Zr<sub>2</sub>N<sub>3</sub>Cd<sub>2</sub>C<sub>4</sub>(01-12) surface in P-3m1 by an ML model of the study of adsorption in HSE06 (starting from r2SCAN's structures) -> O adsorption energy (HSE06) 0.3 eV
1L GeSe contacted by ZrC (100) by ML-r2SCAN+rVV10 with HSE06 band edges (remark: this method failed a lab check) -> electron injection barrier 1.1 eV
Al<sub>2</sub>PdSc in Cmcm by ML-DFT (r2SCAN) -> unscreened plasma frequency 4.1 eV
β-Ga<sub>2</sub>O<sub>3</sub> (100) covered by YIr by ML-DFT (r2SCAN) -> interfacial energy σ -2.9 J/m2
In0.3125Ga0.6875Sb/AlAs0.375Sb0.625 on InP0.5625Sb0.4375(110) by ML-HSE06 + SOC (remark: this method failed a lab check) -> valence-band offset (In<sub>0.3125</sub>Ga<sub>0.6875</sub>Sb minus AlAs<sub>0.375</sub>Sb<sub>0.625</sub>) 0.6 eV
AlBiYSe<sub>3</sub> in Pmn2<sub>1</sub> by ML-r2SCAN+D4 -> estimated energy gap 0.0 eV
GaScTeO<sub>6</sub> in P-31c, T/K = 300 by ML-DFT (r2SCAN) -> isotopically pure lattice thermal conductivity 11 W m-1 K-1
Pt<sub>3</sub>Cd<sub>2</sub>O<sub>8</sub> in P6<sub>3</sub>mc by ML-hybrid DFT (HSE06) -> formation energy per atom -0.7 eV atom⁻¹
AgCuIn<sub>2</sub> in P-6 by ML-DFT (r2SCAN) -> modulus of rigidity (G) 25 GPa
In<sub>0.1875</sub>Ga<sub>0.8125</sub>As/Hg<sub>0.5</sub>Zn<sub>0.375</sub>Mg<sub>0.125</sub>S heterojunction on a (001) GaAs<sub>0.875</sub>P<sub>0.125</sub> substrate by ML-HSE06 + SOC (remark: this method failed a lab check) -> valence-band offset (In<sub>0.1875</sub>Ga<sub>0.8125</sub>As minus Hg<sub>0.5</sub>Zn<sub>0.375</sub>Mg<sub>0.125</sub>S) 1.2 eV
FeTeSe(0 1 0) surface in Pmn2<sub>1</sub> by ML-DFT (r2SCAN) -> surface energy per unit area 0.5 J/m2
AlN/AlN on ZnO(10−10) by ML-HSE06 + SOC (remark: this method failed a lab check) -> valence-band offset (first layer minus the second layer) 0.0 eV
Zr<sub>4</sub>CsN<sub>5</sub> in P6<sub>3</sub>/mmc by ML-r2SCAN+rVV10 -> estimated energy gap 0.0 eV
In<sub>2</sub>EuSi<sub>3</sub>Ge<sub>2</sub>Se<sub>9</sub> in P2<sub>1</sub> by ML-r2SCAN+rVV10 -> conduction-band effective mass 0.6 m0
InAs/In<sub>0.5</sub>Al<sub>0.3125</sub>Ga<sub>0.1875</sub>As heterojunction on a (110) In<sub>0.75</sub>Al<sub>0.25</sub>As substrate by ML-HSE06 + SOC (remark: this method failed a lab check) -> valence-band offset (InAs minus In<sub>0.5</sub>Al<sub>0.3125</sub>Ga<sub>0.1875</sub>As) 0.2 eV
Sn<sub>3</sub>Cd<sub>2</sub>CaF<sub>18</sub> in C2/c by ML-DFT (r2SCAN) -> conduction-band effective mass 0.6 m0
Rh(001) on Ti-ended Ti2SC(0001) (211 MAX structure) by ML-r2SCAN+rVV10 (remark: this method failed a lab check) -> work of separation 5.9 J/m2
SnSrK<sub>2</sub>Se<sub>4</sub> in I-42m by ML-evGW0 -> estimated energy gap 3.8 eV
tetragonal AgGaS<sub>2</sub> (110)/rhombohedral KErS<sub>2</sub> (10-14) interface, lattice match 2 by ML-r2SCAN+rVV10 (remark: this method failed a lab check) -> work of separation 0.6 J/m2
TiHfGeO<sub>6</sub> in P4<sub>2</sub>nm by ML-DFT (r2SCAN) -> hole effective mass m<sub>p</sub>* 1.7 m0
AcSb<sub>5</sub>O<sub>12</sub>(01-15) surface in R-3m by ML-DFT (r2SCAN) -> VBM depth below vacuum 6.2 eV
amorphous Bi81Nb15La4 oxide by ML-r2SCAN+rVV10 (remark: a learned potential made the glass) -> formation energy relative to the pure elements -1.7 eV atom⁻¹
Ga<sub>26</sub>MoP<sub>27</sub>(2 1 1) surface in F-43m by ML-r2SCAN+rVV10 -> VBM depth below vacuum 5.1 eV
Pa<sub>2</sub>CaCs<sub>2</sub>Se<sub>8</sub> in P2<sub>1</sub>/c by ML-hybrid DFT (HSE06) -> estimated energy gap 1.6 eV
interface between a-Sc<sub>0.8</sub>Ti<sub>0.2</sub>O<sub>1.6</sub> and 1L WS<sub>2</sub> by ML-r2SCAN with hybrid band edges (remark: a learned potential made the glass; this method failed a lab check) -> conduction-band offset (Sc<sub>0.8</sub>Ti<sub>0.2</sub>O<sub>1.6</sub> minus WS<sub>2</sub>) 1.7 eV
Ru<sub>15</sub>Ag<sub>2</sub>Y<sub>3</sub>Ca<sub>12</sub>K<sub>3</sub> in R-3m by ML-DFT (r2SCAN) -> unscreened plasma frequency 2.5 eV
cubic Ta (110) contact on tetragonal Sr<sub>4</sub>P<sub>2</sub>O (001), lattice match 2 by ML-r2SCAN+rVV10 with HSE06 band edges (remark: this method failed a lab check) -> electron injection barrier -0.1 eV
SnCu<sub>2</sub>LiCs<sub>3</sub>F<sub>12</sub> in R-3m, T/K = 300 by ML-DFT (r2SCAN) -> isotopically pure lattice thermal conductivity 0.9 W m-1 K-1
PtCr3 in I4/mmm, Cr and Pt on each other's sites, charge: 0 by ML-DFT (r2SCAN) -> formation energy of a close antisite pair 1.0 eV
ZrPdBi<sub>2</sub>O<sub>6</sub> in C2, substitutional molybdenum on the bismuth site, under the most favorable growth conditions for the defect by ML-r2SCAN with HSE06 band edges (remark: further charges may be stable) -> defect formation energy with E<sub>F</sub> halfway between the VBM and CBM 2.4 eV
zinc selenate (ZnSeO<sub>4</sub>) in I-4, temperature: 300 by ML-DFT (r2SCAN) -> κ<sub>L</sub> (avg., isotopically pure, 300 K, r2SCAN-BTE) 1.6 W m-1 K-1
TaV/a-HfO<sub>2</sub> interface by ML-DFT (r2SCAN) (remark: a learned potential made the glass) -> rigid work of separation 3.5 J/m2